| Compound | Symmetry | Theory | Remark | Result |
|---|---|---|---|---|
| Sn8Ge3Pt6Se11 | P-1, triclinic | ML-r²SCAN+D4 | - | modulus of rigidity 47.8 GPa |
| β-Al1.25In0.5Ga0.25O3–β-In0.5Al1.5O3 heterointerface (substrate: β-Al0.75In0.25GaO3(010)) | - | an ML model of a dielectric-dependent hybrid+SOC | this method failed a lab check | conduction band discontinuity ΔE_c (positive if higher in β-Al1.5In0.5O3) 0.42 eV |